Estimates for ideal, clean interfaces

Calculations on a film of HfN(100) on SrTe(100) with ML-predicted r²SCAN+rVV10 (remark: this method failed a lab check: work of separation) yield a work of separation of 0.69 J/m².
With ML-predicted r²SCAN+rVV10, we obtain for a film of GaP(110) on Ca3WO6(010) a work of separation of 1.38 J/m².